Output of a DFT surrogate for real and hypothetical materials (not first-principles results).

With an ML model of a dielectric-dependent hybrid with spin–orbit coupling, we obtain for the interface of β-(Al₀.₆₂₅Ga₀.₃₇₅)₂O₃ with β-Ga₂O₃ grown on β-Al₀.₇₅In₀.₂₅GaO₃(001) (remark: this method failed a lab check) a band offset VBM(β-Al₁.₂₅Ga₀.₇₅O₃) − VBM(β-Ga₂O₃) of -0.18 eV.
Calculations on the interface of β-Ga₂O₃ with β-(Al₀.₆₂₅Ga₀.₃₇₅)₂O₃ grown on β-Al₀.₅In₀.₂₅Ga₁.₂₅O₃(001) with an ML model of a dielectric-dependent hybrid with spin–orbit coupling (remark: this method failed a lab check) yield a band offset VBM(β-Ga₂O₃) − VBM(β-Al₁.₂₅Ga₀.₇₅O₃) of 0.19 eV.